formula, space group, method, result
ScNiSb, "F-43m, cubic", ML-r2SCAN, electronic polarizability αe 11.3 Å³ per formula unit
Na3Mg2TaO6, "C2/m, monoclinic", ML-r2SCAN + spin-orbit coupling, conduction band spin splitting parameter αc 0.0000 eV Å
brownmillerite-type Sr2Fe2O5, "Ima2, orthorhombic", ML-r2SCAN shifted to the HSE06 gap, n∞ 2.04
Y6AuC3, "P2_1/m, monoclinic", ML-r2SCAN, hyperbolic bandwidth 0.000 eV